Machine-learning estimates, not calculations

Task: estimate the estimated r2SCAN+rVV10 result for osmium(0001)/yttrium orthoaluminate (001) (orthorhombic perovskite type) (remark: this method failed a lab check: a work of adhesion's change between two substrates).
Answer: interfacial work of separation 1.69 J m-2

Task: estimate the estimated r2SCAN+rVV10 result for ErMg(100) [Pm-3m] grown on chromium tetraboride (101) [Pnnm].
Answer: interfacial work of separation 3.79 J m-2

Q: What does estimated r2SCAN+rVV10 give for bismuth(0001) [R-3m] grown on platinum ditelluride (0001) [P-3m1]?
A: The interfacial work of separation is 0.4 J m-2.

Task: estimate the estimated r2SCAN+rVV10 result for Ti8C5(01-15) [R-3m] grown on copper germanium telluride (010) [Imm2].
Answer: interfacial work of separation 2.34 J m-2

Task: estimate the estimated r2SCAN+rVV10 result for Fd-3m TiW(100) [bcc (100)] on P42/mnm IrO2(100).
Answer: interfacial work of separation 5.62 J m-2

Q: What does estimated r2SCAN+rVV10 give for Imma BaAg2(011) on P63/mmc Ti2InN(0001)?
A: The interfacial work of separation is 2.1 J m-2.

Q: What does estimated r2SCAN+rVV10 give for Cmc21 BaMgF4(010) on Fd-3m MgAl2O4(110)?
A: The interfacial work of separation is 0.98 J m-2.

Q: What does estimated r2SCAN+rVV10 give for hafnium oxide (011) [Pbca] grown on sodium magnesium fluoride (010) [Pnma]?
A: The interfacial work of separation is 1.28 J m-2.

Q: What does estimated r2SCAN+rVV10 give for LaPd3(100) [Pm-3m] grown on calcium tungstate (001) [I41/a] (remark: this method failed a lab check: work of separation)?
A: The interfacial work of separation is 0.84 J m-2.

Q: What does estimated r2SCAN+rVV10 give for aluminum(110) [Fm-3m] grown on strontium zirconate (001) [Pnma] (remark: this method failed a lab check: work of separation)?
A: The interfacial work of separation is 1.72 J m-2.

Task: estimate the estimated r2SCAN+rVV10 result for ZrIr3(100) [Pm-3m] grown on YPt2(110) [Fd-3m].
Answer: interfacial work of separation 3.85 J m-2

Q: What does estimated r2SCAN+rVV10 give for Ba3SnO(110) [Pm-3m] grown on cobalt(10-10) [P63/mmc]?
A: The interfacial work of separation is 1.24 J m-2.